Task: estimate the ML-r2SCAN meta-GGA result for Rb6V2Zn19O27 (C2/m).
Answer: cV(298 K) 0.48 kJ/(kg K)

Task: estimate the ML-r2SCAN+U shifted to the HSE06 gap result for Cl3I3Rb2Y (#19).
Answer: real part of the complex refractive index at 589 nm 2.0

Q: What does ML-HSE06 hybrid DFT give for FNaNiO4S (#2)?
A: The electronic polarizability is 7 Å³ per formula unit.

Task: estimate the ML-r2SCAN meta-GGA result for LiRhSe2 (#164).
Answer: hole density-of-states effective mass 5 m_0

Task: estimate the ML-r2SCAN meta-GGA result for NaNbSO6 (Pmmn).
Answer: bandgap (r2SCAN, SOC not included) 3.3 eV

Q: What does ML-r2SCAN meta-GGA give for O18Pt4Y3Zn8 (#221)?
A: The formation energy per atom including spin-orbit coupling is -1.8 eV per atom.

Task: estimate the ML-r2SCAN+U shifted to the HSE06 gap result for AlMoO5Y (#55).
Answer: double refraction for 589 nm light 0.4

Q: What does ML-r2SCAN meta-GGA give for Ir4Mg5Zn4 (#87)?
A: The plasmonic figure of merit −ε′/ε″ at 633 nm is 0.2.